interface between Ba(110) and YAlO3(001) (orthorhombic perovskite structure); ML-r2SCAN+rVV10 (remark: this method failed a lab check); work of separation W_sep: 1.1 J/m²
AlB2-type YSi2(10-11) contact on K3Sb(10-10); ML-r2SCAN+rVV10 with HSE06 band edges (remark: this method failed a lab check); n-type barrier height: 0.2 eV
silver vanadium fluoride AgVF4 in P2_1/c; ML-r2SCAN+U (remark: without LO-TO splitting); highest optical phonon frequency at Γ: 600 cm^-1
La6NbZn4Ni9Ru6 in Cm; ML-r2SCAN; shear modulus of elasticity: 36 GPa
Ta2Se/ML Sb2Te3 junction; ML-r2SCAN+rVV10 with HSE06 band edges (remark: this method failed a lab check); n-type barrier height: -0.3 eV
Mo3Si/6H-SiC(000-1) contact; ML-r2SCAN with HSE06 band edges (remark: this method failed a lab check); n-type barrier height: 1.2 eV
Sr6(O2)7 in P2_1/c; ML-r2SCAN; effective hole mass: 6 m₀
(Dy,Mo)Ox-inserted amorphous SiO2/HfO2 (inserted cations: 75% Dy, 25% Mo); ML-r2SCAN (remark: a learned potential made the glass; this method failed a lab check; the HfO2 is largely crystalline); ΔVT: -0.29 V
amorphous Sn45Zn29In17Hf9 oxide; ML-r2SCAN with HSE06's shift (remark: a learned potential made the glass; this method failed a lab check); predicted Tauc bandgap Eg: 2.5 eV
Sn2GeSi in I-42d; ML-HSE06; optical dielectric constant: 15
TlIr2/Si(100) contact; ML-r2SCAN with HSE06 band edges (remark: this method failed a lab check); n-type barrier height: 0.6 eV
amorphous As30S10Te60; ML-r2SCAN with HSE06's shift (remark: a learned potential made the glass; this method failed a lab check); predicted Tauc bandgap Eg: 0.7 eV
SrFeGe4 in Pmma, (101) surface; ML-r2SCAN; surface energy per unit area: 0.8 J/m²
TiSe2/ML PtTe2 junction; ML-r2SCAN+rVV10; energy per unit area to separate the interface into unrelaxed slabs: 0.3 J/m²
CaH2(001) deposited on cubic C(110); ML-r2SCAN+rVV10 (remark: this method failed a lab check); work of separation W_sep: 1.8 J/m²
palladium gold boride Pd8Au2B in Imm2; ML-r2SCAN; shear modulus of elasticity: 41 GPa
La2Rh4IrGa3 in P-4m2; ML-r2SCAN; bulk modulus B: 142 GPa
ordered Mg0.5Cd0.5S in P4_2/mmc; ML-HSE06; predicted band gap Eg: 2.8 eV
CdGe4Te4Se in P3m1, one germanium and one cadmium atom with their lattice sites swapped, charge: 0; ML-r2SCAN+rVV10; formation energy of a close antisite pair: 0.2 eV
MgCo2P in Pnma; ML-r2SCAN; room-temperature resistivity: 53 μΩ·cm
YSc2Ga in Cmcm; ML-r2SCAN, quasi-harmonic to first order; αV/3 at 300 K (r2SCAN): 11 10⁻⁶/K
AlSiTe3 (2L); ML-r2SCAN+rVV10 (remark: this method failed a lab check); ideal work of separation: 0.25 J/m²
Li2GaAlSe2S2 in C2; ML-r2SCAN; optical dielectric constant: 4.6
intermetallic RhPd6Cu(112) surface in P4/mmm; ML-r2SCAN; surface energy per unit area: 1.6 J/m²